crystal  symmetry  system  method  workfunction [eV]
ThPaO4  R-3m  (10-14) surface  ML-r2SCAN+D4  2.29
PdCuC  P6_3/mmc  (11-21) surface  ML-DFT (r2SCAN)  4.90
Sr2HfTaO6  P21/c  (010) surface  ML-r2SCAN+rVV10  2.90
ZnTe2  I4/mmm  (101) surface  ML-r2SCAN+rVV10  5.05
CrTa4Se4  Pbam  (130) surface  ML-r2SCAN+rVV10  4.48
GeCo  Cmmm  (151) surface  ML-DFT (r2SCAN)  4.64
Zr2Ga  P6_3/mmc  (0001) surface  ML-DFT (r2SCAN)  3.23
VMnCoRu  F-43m  (111) surface  ML-DFT (r2SCAN)  4.01